Properties predicted by machine learning for real and hypothetical materials (not first-principles results):

Task: estimate the ML-r²SCAN result for glassy Si$_{21.4}$Ta$_{9.3}$Sc$_{1.3}$O$_{68}$ (remark: a learned potential made the glass).
Answer: formation energy per atom -2.95 eV atom⁻¹

Task: estimate the ML-DD-RSH-CAM result for the N vacancy in Ca$_{5}$Mg$_{6}$TaN$_{9}$ (Pnma, orthorhombic) (remark: further charges may be stable).
Answer: (+/0) defect level above the top of the valence band 3.24 eV